crystal	space group	method	result
β-hafnium nitride chloride	-	ML-r2SCAN+rVV10	estimated a_V (lowest direct gap) -0.12 eV
Lu₃Ti₅GaMo₅W₂	#123	ML-r2SCAN	absorption cross section per unit volume of a small sphere in water from 700 to 1350 nm 4.27 μm²/μm³